Wherever a method is named below, the value is a machine-learned estimate of what it would give, not a calculation or measurement. Some random noise has been added.

[surrogate HSE06] The neutral-state binding energy for substitutional Cr on the Si site with an interstitial Na atom as its nearest neighbour in SiGe (F-43m) is about 1.10 eV.
The surrogate HSE06 result for the binding energy (neutral pair relative to its separate neutral parts, positive if bound) of a single Cd atom replacing Si as a nearest neighbour of Sb on a host lattice site in Si is 1.30 eV.
What does surrogate HSE06 give for the binding energy of the added interstitial of silicon containing the Zr interstitial attached to a single N4V defect (remark: all defects neutral)? about 1.2 eV.
The table lists the surrogate HSE06 complex binding energy (sum of the two neutral formation energies minus that of the neutral pair) for the nearest-neighbour configuration of Al at an interstitial site and Al substituting for Si in Si (Fd-3m) as 2.08 eV.
For a complex of an interstitial vanadium atom and Ru on the Si sublattice at nearest-neighbour separation in SiGe, the complex binding energy (sum of the two neutral formation energies minus that of the neutral pair) expected from surrogate HSE06 is about 1.8 eV.
As for a defect pair in germanium with substitutional Cr next to one S atom in place of a host Ge atom (remark: all defects neutral), the pair binding energy with surrogate HSE06 comes out at 2.0 eV.
Applied to SiGe (F-43m) with the Bi_Si substitutional defect sitting right next to interstitial Co, surrogate HSE06 gives the neutral-pair binding energy as about 0.4 eV.
The short answer is that the surrogate HSE06 pair binding energy for an interstitial W atom immediately neighbouring an interstitial Mo atom in silicon (remark: all defects neutral) is 1.15 eV.
